# ML estimates (not calculations)

non-crystalline Ti₀.₇₁Y₀.₂₉O₀.₈₈₉N₀.₆₄₄ | ML-r2SCAN (remark: a learned potential made the glass) | ε(0) 30.2
Hg2GeTe4 (I-42m), neutral Te vacancy, Te-rich | ML-r2SCAN+rVV10 | formation enthalpy 1.26 eV
CdGa₂O₄ (Imma) | ML-r2SCAN | effective hole mass 1.89 m0
MoP₂(010) (Cmc2₁)/TbZn(110) (Pm-3m) stack | ML-r2SCAN+rVV10 (remark: this method failed a lab check) | work of separation (WoS) 2.52 J/m2
BaPbAl₄B₄O₁₄ (Amm2), at 300 K | ML-r2SCAN | isotope-pure lattice thermal conductivity (LTC) 1.98 W/(m·K)
Ta4Co9As8 (P-3m1), Ta and Co on each other's sites, charge: 0 | ML-r2SCAN | energy cost of swapping two nearby atoms 1.69 eV
Hf4ZrTiGe6 (Imm2), (100) surface | ML-r2SCAN | surface formation energy 1.35 J/m2
Tl₈Bi₇AsO₂₄ (P2₁/c) | ML-r2SCANh | clamped-ion dielectric permittivity ε(∞) 6.30
YN (P63mc) | ML-r2SCAN+rVV10 | static εr 12.9
La₂Cu₂O₅ (C2/c), (11-1) slab, from the bulk band edges | ML-HSE06 | ionization potential (IP) 5.41 eV
P63/mmc BaAgP(10-10) on C2/c ZnSiO3(110) | ML-r2SCAN+rVV10 with HSE06 band edges | VBO (film − the substrate) 4.29 eV
Al-ended Ta₂AlC(0001)/Pb(001) interface | ML-r2SCAN+rVV10 (remark: this method failed a lab check) | interfacial cleavage energy 1.48 J/m2
AlGaN₂(10-10) contacted by Sc₃CoC₄ | ML-r2SCAN with HSE06 band edges (remark: this method failed a lab check) | electron Schottky barrier 1.94 eV
TaN(10-10) (P-62m)/SrCaSi(001) (Pnma) stack, fit 2 | ML-r2SCAN+rVV10 (remark: this method failed a lab check) | work of separation (WoS) 2.48 J/m2
CaLa2Mg3Cu2AgP6 (P-1), at 300 K | ML-r2SCAN | isotope-pure lattice thermal conductivity (LTC) 1.96 W/(m·K)
P63/mmc Be(0001) on P42/mnm MnF2(100) | ML-r2SCAN+rVV10 with HSE06 band edges (remark: this method failed a lab check) | electron Schottky barrier 2.45 eV
Cs3NO4 (Pnma) | ML-r2SCAN | ε∞ (r2SCAN) 2.75
Pt3Sn(111) on GeO2(0001) (quartz structure) | ML-r2SCAN+rVV10 with HSE06 band edges | electron Schottky barrier 0.75 eV
CsGe (P-43n) | ML-r2SCAN | effective hole mass 2.70 m0
KRb₂AsC₂ (R32) | ML-r2SCAN | incompressibility 18.9 GPa
Al0.875Ga0.125As/Al0.5625Ga0.4375As on GaAs(001) | ML-HSE06 with spin–orbit coupling (remark: this method failed a lab check) | VBO (first layer − the second layer) -0.19 eV
LiSc₂Au₃ (P4/mmm) | ML-r2SCAN | plasma energy ħω_p 5.41 eV
Ba₂TiSiP₄ (I-4) | ML-r2SCAN+rVV10 (remark: without LO-TO splitting) | ω_max(Γ) 477 cm^-1
amorphous SiO₂/HfO₂ with a mixed-oxide dipole layer (75% Nd, 25% Rb) | ML-r2SCAN (remark: a learned potential made the glass; this method failed a lab check; the HfO2 is largely crystalline) | ΔVth -0.958 V
VFe₂ (I4/mmm), (001) slab | ML-r2SCAN | E_vac − EF 3.84 eV
YNiAl5 (P4/mmm) | ML-r2SCAN | incompressibility 98 GPa
amorphous ErPrO3 on 4H-SiC | ML-r2SCAN with hybrid band edges (remark: a learned potential made the glass; this method failed a lab check; 4f levels left out) | conduction band discontinuity (insulator relative to the semiconductor) -0.14 eV
MnHfO₄ (Pmn2₁) | ML-r2SCAN, quasi-harmonic to first order | average linear CTE at 300 K (r2SCAN) 4.7 10⁻⁶/K
CrTi (Pm-3m), (110) slab | ML-r2SCAN | r2SCAN-calculated hydrogen adsorption energy ΔE_H -1.09 eV
PtRh₂Te₆ (P-31m), (0001) slab | ML-r2SCAN | r2SCAN-calculated hydrogen adsorption energy ΔE_H 0.25 eV
amorphous La62As30Mg8 oxynitride with 20% N | ML-HSE06 (remark: a learned potential made the glass) | predicted electronic band gap taking tail states into account 3.90 eV
SrHfAs2 (R-3m) | ML-r2SCAN+rVV10 | plasma energy ħω_p 1.88 eV